Estimates for ideal, clean interfaces

I41/amd yttrium disilicide (103) covered by Pbam Ti9Se2(010) by ML-predicted r2SCAN+rVV10 => separation work 1.91 J/m^2
P4/nmm TaMoN(001) on Pnnm PtGe2(110) by ML-predicted r2SCAN+rVV10 => separation work 1.38 J/m^2
Im-3m sodium(111) covered by Pnma cobalt monoboride (001) by ML-predicted r2SCAN+rVV10 => separation work 1.76 J/m^2
Fm-3m potassium hexafluorosilicate (111) covered by P6/mmm yttrium disilicide (10-10) by ML-predicted r2SCAN+rVV10 (remark: this method failed a lab check: work of separation) => separation work 0.18 J/m^2
P42/mnm SnO2(101) on Fm-3m Ba2MgWO6(111) by ML-predicted r2SCAN+rVV10 => separation work 1.48 J/m^2
Fd-3m HfW2(100) covered by Pnma dinickel silicide (001) by ML-predicted r2SCAN+rVV10 => separation work 5.22 J/m^2
Im-3m iron(111) covered by R-3c titanium(III) oxide (0001) by ML-predicted r2SCAN+rVV10 => separation work 2 J/m^2
I-42d CaGeN2(001) covered by Fm-3m palladium(100) by ML-predicted r2SCAN+rVV10 (remark: this method failed a lab check: work of separation) => separation work 2.74 J/m^2
Pm-3m YMg(110) covered by Fm-3m thorium(100) by ML-predicted r2SCAN+rVV10 => separation work 1.91 J/m^2
P42/mnm molybdenum dioxide (100) covered by R-3m HgIn(10-14) by ML-predicted r2SCAN+rVV10 => separation work 0.78 J/m^2
B-terminated niobium diboride (0001) covered by gallium(010) by ML-predicted r2SCAN+rVV10 (remark: this method has passed no lab check, and failed one on pairs that react) => ideal work of separation (W_sep) 2.42 J/m^2
P4/nmm tungsten trioxide (001) covered by Pm-3m MgAu(100) by ML-predicted r2SCAN+rVV10 (remark: this method failed a lab check: work of separation) => separation work 1.63 J/m^2